Estimates for ideal, clean interfaces

Q: What does ML-predicted r²SCAN+rVV10 give for orthorhombic FeAl$_3$Si$_2$(001)/zinc-blende AlSb(110) (remark: this method failed a lab check: work of separation)?
A: The work of separation is 1.46 J/m2.

Q: What does ML-predicted r²SCAN+rVV10 give for rhombohedral PdCoO$_2$(0001)/orthorhombic P$_2$O$_5$(100) (remark: this method failed a lab check: work of separation)?
A: The work of separation is 0.77 J/m2.

Task: estimate the ML-predicted r²SCAN+rVV10 result for Fdd2 Ag2O3(010) on Fm-3m NaH(100).
Answer: work of separation 2.56 J/m2

Q: What does ML-predicted r²SCAN+rVV10 give for orthorhombic Nb$_5$B$_6$(010)/rhombohedral Ni$_3$C(10-14)?
A: The work of separation is 5.19 J/m2.

Task: estimate the ML-predicted r²SCAN+rVV10 result for hexagonal Sc$_5$Ge$_3$(10-10)/bcc Nb(110).
Answer: work of separation 3.67 J/m2

Task: estimate the ML-predicted r²SCAN+rVV10 result for tetragonal TaMoN(001)/cubic RbCaF$_3$(110) (remark: this method failed a lab check: work of separation).
Answer: work of separation 0.89 J/m2

Q: What does ML-predicted r²SCAN+rVV10 give for orthorhombic Ca$_2$SiO$_4$(100)/orthorhombic ScAlN$_2$(110) [wurtzite (10-10)]?
A: The work of separation is 2.1 J/m2.

Task: estimate the ML-predicted r²SCAN+rVV10 result for perovskite Ti$_3$AlC(111)/tetragonal WSi$_2$(110).
Answer: work of separation 4.36 J/m2

Q: What does ML-predicted r²SCAN+rVV10 give for P63/mmc V2GaC(0001) on P63/mmc Ho(10-10)?
A: The work of separation is 3.39 J/m2.

Task: estimate the ML-predicted r²SCAN+rVV10 result for monoclinic TaAs$_2$(20-1)/hexagonal LiPd(10-10).
Answer: work of separation 2.66 J/m2

Q: What does ML-predicted r²SCAN+rVV10 give for rhombohedral PdCoO$_2$(01-12)/trigonal SrGeTeO$_6$(11-20) (remark: this method failed a lab check: work of separation)?
A: The work of separation is 1.39 J/m2.

Q: What does ML-predicted r²SCAN+rVV10 give for hexagonal Co(0001)/tetragonal CoGa$_3$(100)?
A: The work of separation is 3.09 J/m2.

Q: What does ML-predicted r²SCAN+rVV10 give for P4/mbm V3B2(201) on Pm-3m YPt3(110)?
A: The work of separation is 5.01 J/m2.

Q: What does ML-predicted r²SCAN+rVV10 give for B$_{27}$-TiB(101)/orthorhombic TiGe$_2$(111)?
A: The work of separation is 3.7 J/m2.

Task: estimate the ML-predicted r²SCAN+rVV10 result for P6/mmm HfB2(0001) on Pmc21 AlGaN2(100) [wurtzite (11-20)] (remark: this method failed a lab check: work of separation).
Answer: work of separation 3.68 J/m2

Task: estimate the ML-predicted r²SCAN+rVV10 result for bcc W(110)/β-WP$_2$(010).
Answer: work of separation 3.3 J/m2